Formula & Space group & Case & Functional & Remark & Result \\
\hline
RuAl(110)/SnS monolayer junction & - & - & ML-r2SCAN+rVV10 with HSE06 band edges & this method failed a lab check & Schottky barrier to the conduction band 0.93 eV \\
Cu2MgS4Ti & Pmn21 & antisite Ti on the Mg sublattice & ML-r2SCAN with HSE06 band edges & further charges may be stable & (0/+) thermodynamic transition level above the valence band edge 1.24 eV \\
(10-1)-oriented Ga4Ge6Y3 surface & P21/m & - & ML-r²SCAN & - & work function 3.99 eV \\
IrN2 & P21/c & interstitial H & an ML model of the study of a defect (r2SCAN, against HSE06's band edges) & further charges may be stable & ΔEf of the defect at midgap under optimal growth conditions for its formation 2.79 eV \\
Cu4GeMn3O12 & Pccn & - & ML-r2SCAN+U & - & incompressibility 208 GPa \\
AlCo9Si9Tl2 & Ia-3d & - & ML-r²SCAN & - & formation energy per atom -0.22 eV per atom \\
zinc orthostannate & Imma & - & ML-r2SCAN0 & - & ion-clamped dielectric constant 3.66 \\
GeN14P2Si7Th8 & C2/m & Hf at the Th position & ML-r2SCAN with HSE06 band edges & further charges may be stable & (0/+) thermodynamic transition level above the valence band edge 0.04 eV \\
boron phosphide & P63mc & Si at the B position & ML-r2SCAN with HSE06 band edges & further charges may be stable & (0/+) thermodynamic transition level above the valence band edge 1.65 eV \\
Cs4O4Os & C2/m & - & ML-r²SCAN & - & shear modulus 10.5 GPa \\
Mg5Pd2S17Se3Si2 & P1 & - & ML-r2SCAN+rVV10 & - & shear modulus 15.6 GPa \\
Ga9Ni4Sc11 & Cmmm & - & ML-r²SCAN & - & plasma frequency 2.79 eV \\
Ga2AsP with an amorphous Sc0.9B0.1O1.5 overlayer & - & - & ML-r2SCAN with hybrid band edges & a learned potential made the glass; this method failed a lab check & conduction band offset ΔEc (positive if lower in Ga2AsP) 1.70 eV \\
Li3NbO4 & I-43m & (110) surface, from the bulk band edges & ML-r²SCAN & - & E_vac − E_VBM 6.58 eV \\
HgS3Zn2 & Fdd2 & Cd at the Zn position & ML-r2SCAN with HSE06 band edges & further charges may be stable & (-/0) thermodynamic transition level above the valence band edge 2.57 eV \\
amorphous titanium lanthanum tellurium zirconium oxide (La/(Ti+La+Te+Zr) = 0.24, Te/(Ti+La+Te+Zr) = 0.06, Zr/(Ti+La+Te+Zr) = 0.06) & - & - & ML-r2SCAN with HSE06's shift & a learned potential made the glass; this method failed a lab check & estimated Tauc-plot optical bandgap 4.08 eV \\